Surrogate-model predictions

Calculations on the iron-nitrogen pair (Fe_i–N_i) in zinc-blende aluminum arsenide with ML-HSE06 yield a binding energy (positive if they attract) (Fermi level at the conduction band's bottom) of 0.58 eV.